formula & space group & system & functional & remark & result \\
\hline
tetragonal InGaP$_{2}$(100) [zincblende (110)]/tetragonal TeO$_{2}$(101) heterointerface & - & - & ML-r2SCAN+rVV10 with HSE06 band edges & - & band offset VBM(InGaP$_{2}$) − VBM(TeO$_{2}$) 1.99 eV \\
Y$_{2}$Te$_{3}$ & Imm2 & (130) facet & ML-r²SCAN & - & surface energy per unit area 0.37 J/m² \\
ordered Mg$_{0.5}$Cd$_{0.5}$S & C2/m & Mg vacancy defect & ML-HSE06 & further charges may be stable & (0/+1) defect level above the top of the valence band 0.48 eV \\
Ba$_{3}$RaIn$_{8}$Se$_{16}$ & Pm & - & ML-HSE06 & - & ion-clamped dielectric constant 6.27 \\
CaRu$_{6}$P$_{4}$ & P$\bar{6}$m2 & - & ML-r²SCAN & - & bulk modulus 237 GPa \\
Ca$_{3}$La$_{2}$Cu$_{6}$ & R$\bar{3}$m & (10$\bar{1}$4) facet & ML-r2SCAN+rVV10 & - & surface energy per unit area 0.84 J/m² \\
Tl2AlF6 & P2/c & - & ML-HSE06 & - & estimated electronic band gap 2.96 eV \\
Pt$_{5}$Zn$_{2}$Sb & Fmm2 & - & ML-r²SCAN & - & plasma frequency 4.07 eV \\
Sr$_{8}$Pd$_{23}$HfO$_{32}$ & I$\bar{4}$m2 & neutral O vacancy defect, O-rich & ML-r²SCAN & - & E$_{form}$ 2.75 eV \\
ZrB$_{2}$/CdSe(000$\bar{1}$) contact & - & - & ML-r²SCAN & - & specific interfacial energy 0.65 J/m² \\
SrRuTaO$_{6}$ & P312 & (0001) facet, from the bulk band edges & ML-HSE06 & - & IP 5.09 eV \\
TlCuPSe$_{3}$ & P2$_{1}$/c & (100) facet & ML-r2SCAN+rVV10 & - & IP 5.10 eV \\